Learned estimates of DFT results for possibly hypothetical materials (not simulated directly):

* SnH3Pb3S4 in #36: ML-HSE06 predicted bandgap 1.53 eV
* Bi2Ge5S8 in #164: ML-HSE06 predicted bandgap 0.53 eV
* MgIn10O16 in #160: ML-HSE06 predicted bandgap 2.51 eV
* Rb2H14C17S2 in C2221: ML-HSE06+D3 predicted bandgap 3.51 eV
* Ba3Pd2Sb3 in Cmcm: ML-HSE06 predicted bandgap 0.00 eV
* CuCo2NH2I in P-1: ML-HSE06 predicted bandgap 2.29 eV
* GeTcO6 in #148: ML-HSE06 predicted bandgap 1.38 eV
* Ag2SbTeSe4 in #15: ML-HSE06 predicted bandgap 0.00 eV